Machine-learning estimates, not calculations

Crystal & Space group & Case & Theory & Remark & Result \\
\hline
zinc-blende SiC & - & one Cl atom in place of a host C atom and Sb occupying one C site on neighbouring sites & ML-predicted HSE06 & shallow levels aren't counted & +2/+1 level below the conduction band minimum 0.19 eV \\
HfZrO4 & Pc & N-on-O substitution and interstitial Li on neighbouring sites, an ordered alloy & estimated HSE06 & shallow levels aren't counted & distance of the +6/+4 level below the conduction band 4.44 eV \\
β-Ga2O3 & - & substitutional Cd on the Ga site and a single Mg atom replacing Ga on neighbouring sites & surrogate HSE06 & shallow levels aren't counted & ε(+1/0) measured down from the conduction band edge 3.62 eV \\